Estimated by a model fitted to DFT

## zinc-blende GaAs, C on As's site next to F on As's site
estimated HSE06 results
remark: shallow levels aren't counted
ε(+1/0) measured down from the conduction band edge: 0.39 eV

## 3C-SiC, B on C's site next to Sb on C's site
ML-HSE06 results
remark: shallow levels aren't counted
+2/+1 level below the conduction band minimum: 2.07 eV

## HfZrO4 in Pc, Cd in place of one Zr atom paired with Mg in place of one Hf atom, an ordered alloy
estimated HSE06 results
remark: shallow levels aren't counted
E_C − ε(+1/0): 4.96 eV

## β-Si3N4, Be on the Si sublattice in the first coordination shell of a single O interstitial
ML-estimated HSE06 results
remark: shallow levels aren't counted
transition level below conduction band (0/-1): 4.77 eV